Properties predicted by machine learning for known or invented materials (not calculations)

At the ML-r2SCAN shifted to the HSE06 gap level, KAsO2(NO3)2 (P212121) shows a threshold energy for direct absorption of 1 per micrometer of 5.1 eV.
According to ML-r2SCAN shifted to the HSE06 gap, Ag5Br2H3 (C2/m) has a threshold energy for direct absorption of 1 per micrometer of 2.2 eV.
At the ML-r2SCAN shifted to the HSE06 gap level, Sr2MnN3 (P-1) shows a threshold energy for direct absorption of 1 per micrometer of 1.7 eV.
According to ML-r2SCAN shifted to the HSE06 gap, CsUO3Br (P21/m) has a threshold energy for direct absorption of 1 per micrometer of 3.6 eV.
According to ML-r2SCAN shifted to the HSE06 gap, Cu2InGaS4 (I-4, tetragonal) has a threshold energy for direct absorption of 1 per micrometer of 1.7 eV.
According to ML-r2SCAN+U shifted to the HSE06 gap, Cs3ZnNi2F9 (P-3m1, trigonal) has a threshold energy for direct absorption of 1 per micrometer of 6.4 eV.
At the ML-r2SCAN+rVV10 shifted to the HSE06 gap level, CaCdI4 (P-1, triclinic) shows a threshold energy for direct absorption of 1 per micrometer of 3.8 eV.
According to ML-r2SCAN shifted to the HSE06 gap, Er2CuSi4O12 (P-1) has a threshold energy for direct absorption of 1 per micrometer of 5.1 eV.
According to ML-r2SCAN shifted to the HSE06 gap, CaIn2F6 (C2/c) has a threshold energy for direct absorption of 1 per micrometer of 4.2 eV.
At the ML-r2SCAN shifted to the HSE06 gap level, LaY3W2Br2O11 (P21/c, monoclinic) shows a threshold energy for direct absorption of 1 per micrometer of 3.8 eV.
According to ML-r2SCAN+rVV10 shifted to the HSE06 gap, CaSrAuAs (F-43m) has a threshold energy for direct absorption of 1 per micrometer of 0.8 eV.
According to ML-r2SCAN shifted to the HSE06 gap, Sc6CrSi2S14 (P1) has a threshold energy for direct absorption of 1 per micrometer of 1.6 eV.
At the ML-r2SCAN shifted to the HSE06 gap level, Ca3Y2MgAs2O12 (Cm, monoclinic) shows a threshold energy for direct absorption of 1 per micrometer of 5.6 eV.
At the ML-r2SCAN shifted to the HSE06 gap level, GaBaAmWO6 (F-43m, cubic) shows a threshold energy for direct absorption of 1 per micrometer of 1.7 eV.
According to ML-r2SCAN+U+rVV10 shifted to the HSE06 gap, Rb2CoBr4 (Pnna, orthorhombic) has a threshold energy for direct absorption of 1 per micrometer of 4.3 eV.
According to ML-r2SCAN+rVV10 shifted to the HSE06 gap, C16H12N2As (P-1, triclinic) has a threshold energy for direct absorption of 1 per micrometer of 3.0 eV.
According to ML-r2SCAN+rVV10 shifted to the HSE06 gap, LaSBr (lanthanum sulfide bromide) (P21/c, monoclinic) has a threshold energy for direct absorption of 1 per micrometer of 4.0 eV.
At the ML-r2SCAN+rVV10 shifted to the HSE06 gap level, C28H26N4S4 (P-1, triclinic) shows a threshold energy for direct absorption of 1 per micrometer of 2.2 eV.
At the ML-r2SCAN shifted to the HSE06 gap level, AlTl2CrPdSe2F16 (P-1) shows a threshold energy for direct absorption of 1 per micrometer of 3.2 eV.
At the ML-r2SCAN shifted to the HSE06 gap level, K2BeH4 (I4/mmm, tetragonal) shows a threshold energy for direct absorption of 1 per micrometer of 5.6 eV.
According to ML-r2SCAN+U shifted to the HSE06 gap, ZrPbO4 (C2/m, monoclinic) has a threshold energy for direct absorption of 1 per micrometer of 3.2 eV.
According to ML-r2SCAN shifted to the HSE06 gap, Mg2PN3 (Cmce, orthorhombic) has a threshold energy for direct absorption of 1 per micrometer of 5.7 eV.
At the ML-r2SCAN+rVV10 shifted to the HSE06 gap level, C32H16Cl2N8Sn (P-1, triclinic) shows a threshold energy for direct absorption of 1 per micrometer of 1.4 eV.
According to ML-r2SCAN shifted to the HSE06 gap+SOC, Cs4Rb6La5Sc5Te12S8 (P2/m, monoclinic) has a threshold energy for direct absorption of 1 per micrometer of 2.2 eV.
According to ML-r2SCAN shifted to the HSE06 gap, TeO3 (Pnma) has a threshold energy for direct absorption of 1 per micrometer of 3.2 eV.
According to ML-r2SCAN+rVV10 shifted to the HSE06 gap, Zr(HAsO3)2 (Pna21, orthorhombic) has a threshold energy for direct absorption of 1 per micrometer of 5.8 eV.
According to ML-r2SCAN shifted to the HSE06 gap+SOC, C7H4AgNO5 (P21/c, monoclinic) has a threshold energy for direct absorption of 1 per micrometer of 2.8 eV.
According to ML-r2SCAN shifted to the HSE06 gap, Pb2Y2O7 (Fd-3m, cubic) has a threshold energy for direct absorption of 1 per micrometer of 2.9 eV.
According to ML-r2SCAN shifted to the HSE06 gap+SOC, Rb2UTe4 (I4/mmm, tetragonal) has a threshold energy for direct absorption of 1 per micrometer of 0.6 eV.
According to ML-r2SCAN shifted to the HSE06 gap, Na3PaV2O9 (P-3m1, trigonal) has a threshold energy for direct absorption of 1 per micrometer of 3.5 eV.
At the ML-r2SCAN+U shifted to the HSE06 gap level, CoAsNO6 (P1, triclinic) shows a threshold energy for direct absorption of 1 per micrometer of 3.5 eV.
At the ML-r2SCAN+rVV10 shifted to the HSE06 gap level, CsK3Sn2Cl8 (P-4m2, tetragonal) shows a threshold energy for direct absorption of 1 per micrometer of 3.0 eV.